compound	symmetry	system	theory	remark	result
ordered K1.5Na0.5FeO4	C2/c, monoclinic	-	ML-DFT-r2SCAN	-	average LTC at room temperature excluding isotope scattering, from r2SCAN Boltzmann transport calculations 0.8 W m⁻¹ K⁻¹
Li3SbTe3	R-3	-	ML-r2SCAN+rVV10	-	hole mass 1.1 mₑ
Cd2SbO3F	Ibam, orthorhombic	-	ML-DFT-HSE06	-	high-frequency dielectric constant ε∞ 4.0
La6S5	C2/m	(100) surface	ML-r2SCAN+rVV10	-	vacuum work function 2.6 eV
amorphous Sb-Se (34 at.% Se, balance Sb)	-	-	ML-r2SCAN+rVV10	a learned potential made the glass	tensile modulus 27 GPa
Au (111)/ErAuSn (110) contact	-	-	ML-r2SCAN+rVV10 with HSE06 band edges	this method failed a lab check; 4f levels left out	n-type Schottky barrier 0.1 eV
film of PtBi on Ga2AsP (001)	-	-	ML-DFT-r2SCAN	-	interfacial energy 0.6 J m⁻²
BaPd	Cmmm, orthorhombic	-	ML-DFT-r2SCAN	-	plasma energy 1.5 eV
interface between amorphous AlSmO3 and 4H-SiC	-	-	ML-r2SCAN with hybrid band edges	a learned potential made the glass; this method failed a lab check; 4f levels left out	conduction band offset (CBO, barrier for electrons) 0.7 eV
TaNi2Ir	Amm2, orthorhombic	-	ML-DFT-r2SCAN	-	shear modulus 115 GPa
Ba2Sc6InNi4Au3(133)	Fmmm, orthorhombic	-	ML-RPBE	-	CO adsorption energy (RPBE) -1.7 eV
AlO	Pnnm, orthorhombic	-	ML-r2SCAN+rVV10, quasi-harmonic to first order	-	r²SCAN orientation-averaged coefficient of linear thermal expansion at room temperature 7 ppm/K
amorphous SiZrON (38.1 at.% Si, 2.9 at.% Zr, 13.6 at.% O and 45.5 at.% N)	-	-	ML-r2SCAN with HSE06's shift	a learned potential made the glass; this method failed a lab check	predicted Eg (Tauc) 3.7 eV
body-centered cubic W	-	S at infinite dilution	ML-DFT-r2SCAN	-	solution energy referenced to the solute's elemental chemical potential 2.8 eV
RaIn4S7	P42/n	-	ML-DFT-r2SCAN	without LO-TO splitting	highest optical phonon frequency at Γ 362 cm^-1
KNa7Co2O6	C2/m	(110) surface, from the bulk band edges	ML-DFT-HSE06	-	ionization potential 3.1 eV